Machine-learning estimates, not calculations

rock-salt LiI(100) covered by orthorhombic Cu$_{3}$Sn(001) / estimated r2SCAN+rVV10 (remark: this method failed a lab check: work of separation) / separation work: 0.3 J/m²
cubic LaRh$_{2}$(100) covered by cubic YP(100) / estimated r2SCAN+rVV10 / separation work: 2.31 J/m²
Cmcm TaB(010) on Fm-3m LaS(100) / estimated r2SCAN+rVV10 / separation work: 2.24 J/m²
perovskite LaRhO$_{3}$(100) covered by tetragonal CoPt(001) / estimated r2SCAN+rVV10 (remark: this method failed a lab check: work of separation) / separation work: 3.15 J/m²
Pmn21 WTe2(001) on P213 CoSi(111) / estimated r2SCAN+rVV10 / separation work: 1.84 J/m²
ε-ZnO$_{2}$H$_{2}$(001) covered by fcc Ag(111) / estimated r2SCAN+rVV10 (remark: this method failed a lab check: work of separation) / separation work: 0.8 J/m²
I4/m Ti4O5(100) on I41md TaP(001) / estimated r2SCAN+rVV10 / separation work: 3.5 J/m²
tetragonal ScVO$_{4}$(100) covered by orthorhombic Nb$_{5}$B$_{6}$(010) / estimated r2SCAN+rVV10 (remark: this method failed a lab check: work of separation) / separation work: 2.56 J/m²
cubic HfB$_{12}$(111) covered by tetragonal CoPt(101) / estimated r2SCAN+rVV10 / separation work: 4.87 J/m²
hexagonal Li$_{3}$P(10$\bar{1}$0) covered by monoclinic Pb$_{2}$O$_{3}$(10$\bar{2}$) / estimated r2SCAN+rVV10 / separation work: 1.19 J/m²
P4/mmm FeNi(100) on Pnnm PtGe2(010) / estimated r2SCAN+rVV10 / separation work: 2.88 J/m²
cubic LaMg(100) covered by hexagonal HfB$_{2}$(11$\bar{2}$0) / estimated r2SCAN+rVV10 / separation work: 2.96 J/m²
orthorhombic ZrGe$_{2}$(010) covered by orthorhombic Ni$_{3}$B(001) / estimated r2SCAN+rVV10 / separation work: 3.88 J/m²
C15 MgCu$_{2}$(110) covered by body-centered tetragonal In(110) / estimated r2SCAN+rVV10 / separation work: 2.13 J/m²
TiSi$_{2}$(010) (Fddd) covered by rhombohedral Sb(0001) / estimated r2SCAN+rVV10 / separation work: 0.95 J/m²
tetragonal Hf$_{5}$Te$_{4}$(110) covered by AlB2-type ThNi$_{2}$(0001) / estimated r2SCAN+rVV10 / separation work: 2.32 J/m²
α-Pa(101) covered by tetragonal NbPd$_{3}$(001) / estimated r2SCAN+rVV10 / separation work: 4.24 J/m²
cubic CaTe(100) covered by trigonal PtSe$_{2}$(0001) / estimated r2SCAN+rVV10 (remark: this method failed a lab check: work of separation) / separation work: 0.38 J/m²
orthorhombic Sr$_{3}$GeO(010) covered by cubic TaC(100) / estimated r2SCAN+rVV10 (remark: this method failed a lab check: work of separation) / separation work: 1.24 J/m²
orthorhombic CaTiO$_{3}$(001) covered by tetragonal Ir$_{3}$Si(001) / estimated r2SCAN+rVV10 (remark: this method failed a lab check: work of separation) / separation work: 1.51 J/m²
Pm-3n Nb3Au(100) on Fm-3m Au(100) / estimated r2SCAN+rVV10 / separation work: 3.7 J/m²
cubic GaP(110) covered by D022 NbGa$_{3}$(001) / estimated r2SCAN+rVV10 (remark: this method failed a lab check: work of separation) / separation work: 1.59 J/m²
orthorhombic NbB(010) covered by rhombohedral Ni$_{3}$S$_{2}$(10$\bar{1}$1) / estimated r2SCAN+rVV10 / separation work: 3.47 J/m²
Be(0001)/TaN-terminated TaN(10$\bar{1}$1) (tungsten carbide structure) interface / estimated r2SCAN+rVV10 (remark: this method has passed no lab check, and failed one on pairs that react) / ideal work of separation (W$_{sep}$): 3.37 J/m²